Estimates, from a fitted model

Columns: ML-estimated modulus of rigidity [GPa]; ML-estimated thermal conductivity [W/(cm K)]; ML-estimated Debye temperature [K]
Mn0.1Co2.33Fe0.47Ca0.12Al1.98Si3O12 = 99 0.0467 728
BaNi(SiO3)2 = 44.0 0.0277 441
Li0.9Rb0.1F = 35.7 0.0386 559
Al3AuF12 = 35.8 0.0345 391
Co3Al2(GeO4)3 = 89 0.0437 624
CuSiTa2 = 103 0.193 344
Eu6Mg23 = 16.6 0.139 258
RuSn = 66 0.151 301